Machine-learning estimates for materials that may not exist.

ML-r²SCAN+U gives SbPaSi2O8 (space group I-4m2) an effective mass of electrons of 26.2 m_e.
ML-hybrid DFT (HSE06) gives Rh on Ga's site in InGa2As3 (space group Cc) (remark: further charges may be stable) a (-/0) level relative to the valence band maximum of 0.69 eV.